A fitted model's guesses for real and hypothetical materials (not simulated directly):

ML-r2SCAN predicts that a Ti4P3/GaN(10-10) Schottky junction has an interfacial energy of 0.99 J m⁻².

ML-r2SCAN+rVV10 gives a-Si0.87Zr0.13O1.58N0.28 (remark: a learned potential made the glass) a ΔE_form of -2.70 eV atom⁻¹.

ML-r2SCAN+rVV10 with HSE06 band edges predicts that Cu3Au(111) on rock salt-structured LiF(110) has a Schottky barrier Φn of 6.16 eV.

ML-r2SCAN predicts that GaNi4Si7 (space group I-42m) has a Drude plasma frequency of 5.16 eV.

ML-r2SCAN gives the a-ZrO2/crystalline Ir3Sc interface, with 2 O/nm² at the interface (remark: a learned potential made the glass; this method failed a lab check) a Φm,eff of 4.43 eV.

ML-r2SCAN gives Mg3TiAl3SnRhAu2 (space group P4mm) a bulk modulus B0 of 97 GPa.

ML-r2SCAN gives Zr2Si (space group Pnma) a Drude plasma frequency of 2.65 eV.

ML-r2SCAN+rVV10 with HSE06 band edges predicts that an I41/amd Sn(100) contact on Fm-3m Li3Sb(100) (remark: this method failed a lab check) has a Schottky barrier Φn of 1.00 eV.

ML-r2SCAN+rVV10 gives a-SiO2-BaO-Al2O3-ZrO2 (molar ratio 56.8:23:9.3:10.9) (remark: a learned potential made the glass) a ΔE_form of -3.19 eV atom⁻¹.

ML-PBEsol gives Ru5Si3 (space group Pbam) a bulk modulus B0 of 280 GPa.

ML-r2SCAN+rVV10 gives a-Al2O3-ZnO (molar ratio 86.9:13.1) (remark: a learned potential made the glass) a ΔE_form of -3.13 eV atom⁻¹.

an ML model of a dielectric-dependent hybrid with spin–orbit coupling predicts that the interface of β-Al0.75In0.25GaO3 with β-AlGaO3 on a (010) β-Al0.25In0.25Ga1.5O3 substrate (remark: this method failed a lab check) has a CBO (β-AlGaO3 − β-Al0.75In0.25GaO3) of 0.53 eV.

ML-r2SCAN with HSE06 band edges predicts that interstitial H in Lu(SeO3)F (space group P21/m) (remark: further charges may be stable) has an acceptor level (0/−1) above Ev of 3.30 eV.

ML-HSE06 predicts that devitrite (Ca3Na2Si6O16) has an estimated E_gap of 6.45 eV.

ML-r2SCAN+U predicts that WNbLaLi3BaO9 (space group Pm) has a G-modulus of 61 GPa.

ML-r2SCAN predicts that Zn2Mg4La(110) (space group P42/mnm) has a specific surface energy of 0.94 J m⁻².